an ML model of a dielectric-dependent hybrid with spin–orbit coupling gives the interface of β-(AlxGa1−x)2O3 (x = 0.125) with β-AlxIn1−xGaO3 (x = 0.5), strained to β-Ga2O3 (−201) (remark: this method failed a lab check) an electron barrier from the first layer into the second of -0.07 eV.
an ML model of a dielectric-dependent hybrid with spin–orbit coupling predicts that the interface of LaLuO3 with CaHfxTi1−xO3 (x = 0.25), strained to BaHf0.75Ge0.25O3 (001) (remark: this method failed a lab check) has an electron barrier from the first layer into the second of -3.18 eV.
an ML model of a dielectric-dependent hybrid with spin–orbit coupling predicts that the interface of PbTiO3 with KTaxNb1−xO3 (x = 0.75), strained to NdScO3 (001) (remark: this method failed a lab check) has an electron barrier from the first layer into the second of -0.01 eV.
an ML model of a dielectric-dependent hybrid with spin–orbit coupling predicts that the interface of BiInO3 with BaZrxSn1−xO3 (x = 0.75), strained to KTaO3 (001) (remark: this method failed a lab check) has an electron barrier from the first layer into the second of 1.09 eV.